{"compound": "Cu₂Al₂Te₃Se", "space_group": "#5", "system": "nickel-for-copper substitution, at the allowed chemical potentials that minimize its formation energy", "method": "ML-r2SCAN+rVV10 with HSE06 band edges", "remark": "further charges may be stable", "formation energy with Fermi level in mid gap [eV]": 0.7}
{"compound": "LaScO₃ (lanthanum scandium oxide)", "space_group": "#62", "system": "fluorine-for-oxygen substitution, at the allowed chemical potentials that minimize its formation energy", "method": "ML-r2SCAN with HSE06 band edges", "remark": "further charges may be stable", "formation energy with Fermi level in mid gap [eV]": -1.1}
{"compound": "Na6Y6UAg3Pb2S18", "space_group": "Imma", "system": "S vacancy, in the growth that favours it most", "method": "ML-r2SCAN+rVV10 with HSE06 band edges", "remark": "further charges may be stable", "formation energy with Fermi level in mid gap [eV]": 2.6}
{"compound": "ZrS₂ (zirconium disulphide)", "space_group": "#164", "system": "boron interstitial, at the allowed chemical potentials that minimize its formation energy", "method": "ML-r2SCAN+rVV10 with HSE06 band edges", "remark": "further charges may be stable", "formation energy with Fermi level in mid gap [eV]": 0.4}
{"compound": "SiAs", "space_group": "C2/m", "system": "Sn on As's site, in the growth that favours it most", "method": "ML-r2SCAN+rVV10 with HSE06 band edges", "remark": "further charges may be stable", "formation energy with Fermi level in mid gap [eV]": 0.9}
{"compound": "GaP (gallium monophosphide)", "space_group": "#186", "system": "nickel-for-gallium substitution", "method": "an ML model of the study of a defect (r2SCAN, against HSE06's band edges)", "remark": "further charges may be stable", "defect's formation energy in mid-gap, under the growth that favours it [eV]": 1.2}
{"compound": "Tb₃ONS₂", "space_group": "#12", "system": "lanthanum-for-terbium substitution, at the allowed chemical potentials that minimize its formation energy", "method": "ML-r2SCAN with HSE06 band edges", "remark": "further charges may be stable", "formation energy with Fermi level in mid gap [eV]": 0.4}
{"compound": "GaSiCN", "space_group": "#160", "system": "vacancy on the carbon sublattice, at the allowed chemical potentials that minimize its formation energy", "method": "ML-r2SCAN with HSE06 band edges", "remark": "further charges may be stable", "formation energy with Fermi level in mid gap [eV]": 3.0}